Crystal; Functional; Remark; Ideal work of separation (W_sep) [J/m^2]
MgO (100) (Fm-3m) grown on LaOF (100) (P4/nmm); ML-r2SCAN+rVV10; this method failed a lab check; 0.71
ZrSe2 (0001) (P-3m1) grown on ZnO (10-10) (P6_3mc); ML-r2SCAN+rVV10; this method failed a lab check; 0.48